To the reader: each result here is what a machine-learned model estimates the named functional would give, not a calculation or measurement. Some random noise has been added.

Entry for a single As atom replacing Ga and the Co interstitial side by side in zinc-blende GaP: estimated HSE06 binding energy (drop in energy from two distant neutral defects to one neutral pair) = 0.82 eV.
In estimated HSE06, the binding energy (neutral pair relative to its separate neutral parts, positive if bound) associated with an extra O atom between lattice sites paired with the P-on-Te substitution at nearest-neighbour distance in ZnTe is 1.49 eV.
This section concerns a complex of Cr at an interstitial site and Ru on the Ga sublattice at nearest-neighbour separation in zinc-blende GaAs, whose defect-pair binding energy (all species neutral, positive for attraction) in estimated HSE06 is about 1.4 eV.
The estimated HSE06 value of the neutral binding energy (referenced to the two isolated neutral defects, positive if pairing is favoured) for zinc-blende GaP containing a single Hf atom replacing Ga and substitutional Hf on the Ga site as nearest neighbours is 0.57 eV.
Result for a single Zr atom replacing Ti and interstitial Ru on neighbouring sites in TiO2 (P42/mnm) (remark: all defects neutral), estimated HSE06 level, pairwise binding energy: about 0.7 eV.
The pair binding energy (neutral charge states, negative if unbound) that estimated HSE06 assigns to the nearest-neighbour pair of a vacancy on the Zn sublattice and a single Co atom replacing Zn in InGaZnO4 is 2.9 eV.
